# Approximate values from a learned model for known or invented materials (not first-principles results)

With ML-RPBE, we obtain for the (010) surface of SmTiO2N (Pmc21) an E_ads of OH (RPBE) of 0.37 eV.
With ML-r2SCAN with HSE06 band edges, we obtain for titanium incorporated on the niobium sublattice (Ti(Nb)) in monoclinic LuNbO4 (C2/c) (remark: further charges may be stable) a (-/0) thermodynamic transition level above the valence band edge of 1.00 eV.
With ML-r2SCAN with HSE06's shift, we obtain for amorphous La52Al48 oxynitride with 44% N (remark: a learned potential made the glass; this method failed a lab check) a predicted Tauc gap of 3.39 eV.
Calculations on an orthorhombic GeO2(010) slab (Pnna) (from the bulk band edges) with ML-r2SCAN meta-GGA yield a valence band maximum below the vacuum level of 8.82 eV.
Calculations on a-Ga0.54W0.25Ge0.17Si0.04O1.98 with ML-r2SCAN+rVV10 (remark: a learned potential made the glass) yield an E of 57 GPa.
Calculations on triclinic K2Ge7Sb14Se45 (P-1) with ML-r2SCAN+rVV10 (remark: without LO-TO splitting) yield a highest phonon wavenumber at q = 0 (without LO–TO splitting) of 297 cm⁻¹.
Calculations on a-Sr0.78Al0.22O1.11 with ML-r2SCAN+rVV10 (remark: a learned potential made the glass) yield a formation energy per atom of -3.10 eV/atom.
With ML-r2SCAN+U, we obtain for Sr3Mn2WO9 (P-3m1) a bulk modulus B0 of 154 GPa.
With ML-r2SCAN meta-GGA, we obtain for a cubic Mo3Al2N(100) slab (P4132) a WF of 4.18 eV.
With ML-r2SCAN+rVV10, we obtain for rhombohedral Cs2Rb2ZnBi2 (R-3m) (remark: without LO-TO splitting) a highest phonon wavenumber at q = 0 (without LO–TO splitting) of 260 cm⁻¹.
Calculations on tetragonal LaCu2Ga2 (I4/mmm) with ML-r2SCAN meta-GGA yield a heat of formation of -0.48 eV/atom.
Calculations on a face-centered cubic Al(110) contact on cubic NaCl(100) with ML-r2SCAN+rVV10 with HSE06 band edges (remark: this method failed a lab check) yield a φBn of 2.33 eV.
With ML-r2SCAN with hybrid band edges, we obtain for a-Al0.7Be0.3O1.35 on top of InAlAs2 (remark: a learned potential made the glass; this method failed a lab check) a conduction band lineup (insulator measured from the semiconductor) of 2.17 eV.
Calculations on Cl on O's site in MgPdPt2O6 (Cmmm) with ML-HSE06 hybrid DFT (remark: further charges may be stable) yield a (-/0) thermodynamic transition level above the valence band edge of 1.89 eV.
Calculations on orthorhombic Ba3Au2In9 (Immm) with ML-r2SCAN meta-GGA yield a heat of formation of -0.52 eV/atom.
With ML-r2SCAN+U and HSE06, we obtain for monoclinic Li3Gd(BO3)2 (P21/c) an electronic dielectric constant of 2.85.
With ML-r2SCAN meta-GGA, we obtain for ZrTiZn (Imma) a bulk modulus B0 of 109 GPa.
Calculations on V3Rh on InAlAs2(001) with ML-r2SCAN with HSE06 band edges (remark: this method failed a lab check) yield a φBn of 0.64 eV.
Calculations on Zr2Pd2GaN (I-42d) with ML-HSE06 hybrid DFT yield a predicted VBM–CBM gap of 0.00 eV.
With ML-r2SCAN+rVV10 with HSE06 band edges, we obtain for cubic SrS(100)/tetragonal CuBSe2(110) a valence band lineup (film measured from the substrate) of -0.24 eV.
Calculations on tetragonal AlB3As4 (P-421m) with ML-r2SCAN+rVV10 yield a heat of formation of -0.11 eV/atom.
Calculations on the Co(0001)/Ca-terminated CaSnO3(010) interface with ML-r2SCAN+rVV10 with HSE06 band edges yield a φBn of 0.52 eV.
Calculations on tetragonal K3Cd2F7 (I4/mmm) with ML-r2SCAN+U (remark: without LO-TO splitting) yield a highest phonon wavenumber at q = 0 (without LO–TO splitting) of 454 cm⁻¹.
Calculations on orthorhombic Li2YPO2N2 (Pmn21) with an ML model of a calculation of effective masses (r2SCAN on HSE06's structure, without spin-orbit coupling) yield an average hole effective mass of 1.58 m0.
With ML-HSE06 hybrid DFT, we obtain for a rhombohedral SrCaSi2O6(11-20) slab (R3m) (from the bulk band edges) a valence band maximum below the vacuum level of 7.47 eV.
With ML-r2SCAN meta-GGA, we obtain for TaPd3 on BeTe(001) an interfacial energy σ of 0.88 J/m².
With ML-HSE06 hybrid DFT, we obtain for amorphous Te76Al18Ti6 oxide (remark: a learned potential made the glass) a predicted Eg (with band tails) of 3.49 eV.
With ML-r2SCAN+rVV10 with HSE06 band edges, we obtain for AgMg(110) on MgSiN2(100) (β-NaFeO2 structure) a φBn of 3.09 eV.
Calculations on monoclinic Ga2Ni5GeB2O13 (C2) with ML-r2SCAN+U yield an elastic shear modulus of 97 GPa.
Calculations on Sr3Bi2O6 (Pnma) with ML-r2SCAN meta-GGA yield a static dielectric constant ε0 of 10.6.
Calculations on orthorhombic CaSc2O4(100)/cubic GaAs(111)B, lattice match 2 with ML-r2SCAN+rVV10 with HSE06 band edges yield a valence band lineup (film measured from the substrate) of -2.69 eV.
Calculations on N migration by the interstitial mechanism in Mo2NiN2 (Immm) (path: the easiest) with ML-r2SCAN on a learned potential's paths yield a migration energy of 1.92 eV.